At the ML-r2SCAN level, Y3Hf on amorphous ZrO2 (remark: a learned potential made the glass) shows a W_sep (unrelaxed) of 4.64 J m⁻².

At the ML-r2SCAN level, largely disordered Ta3Tl on amorphous HfO2 with 4.5 O/nm² between them (remark: a learned potential made the glass) shows a W_sep (unrelaxed) of 2.99 J m⁻².

According to ML-r2SCAN, crystalline NbRe on amorphous SiO2 (remark: a learned potential made the glass) has a W_sep (unrelaxed) of 2.26 J m⁻².

According to ML-r2SCAN, W₃Tl in contact with a-ZrO₂ (remark: a learned potential made the glass) has a W_sep (unrelaxed) of 0.87 J m⁻².

According to ML-r2SCAN, crystalline IrMo on amorphous HfSiO4 with 4.5 O/nm² between them (remark: a learned potential made the glass) has a W_sep (unrelaxed) of 1.59 J m⁻².

At the ML-r2SCAN level, crystalline Ta₃NbC₄ in contact with a-ZrO₂ (remark: a learned potential made the glass) shows a W_sep (unrelaxed) of 2.01 J m⁻².

According to ML-r2SCAN, crystalline RuTc in contact with a-ZrO₂, interfacial oxygen 4.5 nm⁻² (remark: a learned potential made the glass) has a W_sep (unrelaxed) of 2.23 J m⁻².

According to ML-r2SCAN, largely disordered Zr₃Zn in contact with a-ZrO₂ (remark: a learned potential made the glass) has a W_sep (unrelaxed) of 4.16 J m⁻².

According to ML-r2SCAN, Zr3Sr on amorphous ZrO2 (remark: a learned potential made the glass) has a W_sep (unrelaxed) of 3.17 J m⁻².

At the ML-r2SCAN level, crystalline NbC in contact with a-HfSiO₄, interfacial oxygen 7 nm⁻² (remark: a learned potential made the glass) shows a W_sep (unrelaxed) of 1.46 J m⁻².

At the ML-r2SCAN level, crystalline AlW in contact with a-HfSiO₄ (remark: a learned potential made the glass) shows a W_sep (unrelaxed) of 1.64 J m⁻².

According to ML-r2SCAN, crystalline Ta₃YN₄ in contact with a-Al₂O₃, interfacial oxygen 7 nm⁻² (remark: a learned potential made the glass) has a W_sep (unrelaxed) of 3.84 J m⁻².

At the ML-r2SCAN level, largely disordered BaZr in contact with a-Al₂O₃, interfacial oxygen 2 nm⁻² (remark: a learned potential made the glass) shows a W_sep (unrelaxed) of 2.99 J m⁻².

According to ML-r2SCAN, Mn₃Pt in contact with a-HfO₂ (remark: a learned potential made the glass) has a W_sep (unrelaxed) of 2.38 J m⁻².

According to ML-r2SCAN, AuCu in contact with a-HfO₂, interfacial oxygen 2 nm⁻² (remark: a learned potential made the glass) has a W_sep (unrelaxed) of 1.97 J m⁻².

According to ML-r2SCAN, AgZn in contact with a-HfO₂ (remark: a learned potential made the glass) has a W_sep (unrelaxed) of 0.77 J m⁻².